Output of a DFT surrogate for materials that may not exist (not first-principles results)

FeTaB metallic glass (atomic ratio Fe:Ta:B = 59:9:32)
functional: ML-r2SCAN
remark: a learned potential made the glass
ΔEf: -0.05 eV per atom